Estimates, from a fitted model

For each compound: ML-estimated band gap [eV]; ML-estimated room-temperature thermal conductivity [W/(m K)]; ML-estimated formation enthalpy [eV/atom]; ML-estimated low-frequency dielectric constant; ML-estimated Debye temperature [K]
Ag₂AlGaSe₄ is 2.20 0.66 -0.62 9 205
NaGe₃ is 0.88 12.7 -0.08 18 267
Co0.6Te0.45Pb0.4Se0.35S0.2 is 0.55 0.95 -0.33 26 183
Si₀.₈Ge₀.₂O₂ is 7.33 4.09 -2.92 5.1 522
Li₇GdSi₃Hg₃Se₁₄ is 2.13 0.77 -0.96 12 204
NbCoO₃ is 2.10 3.26 -2.29 19 462
trigonal Sr₃S₂O₀.₁Se₀.₉ (space group P3̄m1, no. 164) is 3.88 4.15 -2.44 10 295
rhombohedral Na₂HfTeO₆ (space group R3, no. 146) is 3.64 3.45 -2.32 20 513
Y4Fe(SbO5)2 is 1.83 2.03 -2.89 15 390
Na3TiAgTe4 is 1.36 0.57 -0.81 10 142
Tl₃Nb₂AsS₁₁ is 1.74 0.81 -0.55 15 185
Ba₀.₉Li₂Se₄SnSr₀.₁ is 2.18 1.25 -1.31 11 209
KAsGe is 0.88 2.20 -0.41 12 257
TlSmSe₀.₃S₁.₇ is 1.91 0.91 -1.62 26 196
BaTlS₂.₉₁O₀.₀₉ is 1.99 0.56 -1.11 16 178
Eu₂ZnSn₂S₆Te is 1.78 0.90 -1.23 12 220
Cs₂TeCl₅.₇I₀.₃ is 2.56 0.424 -1.44 7.4 138
K₅AgSb₄Ge₃ is 0.93 0.85 -0.35 13 180
CdS₀.₄₄Se₀.₅₆ is 1.95 5.9 -0.75 9 196
Sr₆Zr₅O₁₆ is 5.46 3.97 -3.63 37 544
rhombohedral In₄Pb₉Se₁₅ (space group R3m, no. 160) is 0.56 0.70 -0.52 130 168
HoZn₀.₉Ni₀.₁AsO is 1.48 2.21 -2.00 22 284
Rb₀.₂₅Na₀.₇₅F is 10.45 3.81 -2.95 5.7 380
Bi₂HgO₄ is 2.43 1.22 -1.05 21 177
FeBi₂₄Se₃₉ is 0.45 0.87 -0.30 78 169
Ba₂HfOsO₆ is 0.98 4.63 -2.83 22 417
monoclinic Ga₆Te₇ (space group P2₁/m, no. 11) is 1.39 4.08 -0.52 12 179
Mg₂C is 1.62 20.3 -0.06 15 795
AgCu₁.₈K₀.₂SbS₄ is 1.18 0.97 -0.30 12 245
La3Ga2H3O9 is 4.83 2.46 -2.67 20 400
orthorhombic ZrSnTe₃ (space group Pnma, no. 62) is 0.37 1.03 -0.73 37 169
Mn₀.₇₂Ti₀.₂₈S₂ is 1.04 3.02 -0.94 27 339